Estimated by a model fitted to DFT

ML-estimated HSE06 hybrid DFT run on baddeleyite-type HfO2, P-Ta pair (P_O–Ta_Hf) finished: complex binding energy for P_O^7+ + Ta_Hf^1+ ⇌ (P_O–Ta_Hf)^8+ (positive if bound) = -1.36 eV
ML-estimated HSE06 hybrid DFT run on zinc-blende BN, vacancy-Cr pair (Va_N–Cr_i) finished: complex binding energy for p-type limit, E_F = E_v (positive if bound) = -1.2 eV
estimated HSE06 hybrid DFT run on quartz-type GeO2, N-Cr pair (N_O–Cr_i) finished: complex binding energy for N_O^0 + Cr_i^1+ ⇌ (N_O–Cr_i)^1+ (positive if bound) = 2.39 eV
ML-predicted HSE06 hybrid DFT run on Si, substitutional P dopant next to a vanadium interstitial finished: complex binding energy for P_Si^1+ + vanadium_i^0 ⇌ (P_Si–vanadium_i)^1+ (positive if bound) = 0.19 eV
ML-estimated HSE06 hybrid DFT run on wurtzite BeO in P63mc, interstitial Cr next to interstitial Li finished: complex binding energy for Cr_i^1- + Li_i^1+ ⇌ (Cr_i–Li_i)^0 (positive if bound) = 1.71 eV
ML-predicted HSE06 hybrid DFT run on alpha-quartz SiO2, Ga-H pair (Ga_Si–H_i) finished: complex binding energy for Ga_Si^0 + H_i^1+ ⇌ (Ga_Si–H_i)^1+ (positive if bound) = 0.66 eV
ML-HSE06 hybrid DFT run on sinoite (Si2N2O), C-Zn pair (C_O–Zn_Si) finished: complex binding energy for C_O^1+ + Zn_Si^1+ ⇌ (C_O–Zn_Si)^2+ (positive if bound) = 3.77 eV
surrogate HSE06 hybrid DFT run on InP, La-N pair (La_In–N_P) finished: complex binding energy for neutral pair from neutral constituents (positive if bound) = 0.47 eV
estimated HSE06 hybrid DFT run on 3C-SiC, As-Na pair (As_Si–Na_i) finished: complex binding energy for As_Si^1+ + Na_i^1+ ⇌ (As_Si–Na_i)^2+ (positive if bound) = -0.48 eV
ML-HSE06 hybrid DFT run on beta-Ga2O3 in C2/m, Sn on Ga's site next to interstitial Li finished: complex binding energy for Sn_Ga^1+ + Li_i^1+ + 2 e⁻ ⇌ (Sn_Ga–Li_i)^0 (positive if bound) = -0.27 eV
ML-HSE06 hybrid DFT run on HfZrO4 in Pc, Ga-Ta pair (Ga_Zr–Ta_Hf), an ordered alloy finished: complex binding energy for n-type limit, E_F = E_c (positive if bound) = -0.69 eV
estimated HSE06 hybrid DFT run on alpha-Al2O3, Zr-Co pair (Zr_Al–Co_i) finished: complex binding energy for neutral pair from neutral constituents (positive if bound) = 1.38 eV
ML-estimated HSE06 hybrid DFT run on AlN, Zn-Zr pair (Zn_Al–Zr_Al) finished: complex binding energy for Zn_Al^1- + Zr_Al^1+ ⇌ (Zn_Al–Zr_Al)^0 (positive if bound) = 0.67 eV
ML-predicted HSE06 hybrid DFT run on GaN, As-K pair (As_N–K_i) finished: complex binding energy for As_N^0 + K_i^1+ ⇌ (As_N–K_i)^1+ (positive if bound) = 0.19 eV
surrogate HSE06 hybrid DFT run on hexagonal La2O3 in P-3m1, C on La's site next to F on O's site finished: complex binding energy for C_La^2+ + F_O^1+ ⇌ (C_La–F_O)^3+ (positive if bound) = 0.32 eV
estimated HSE06 hybrid DFT run on Ge, Br-Si pair (Br_Ge–Si_Ge) finished: complex binding energy for E_F = E_v + E_g/2 (positive if bound) = 0.18 eV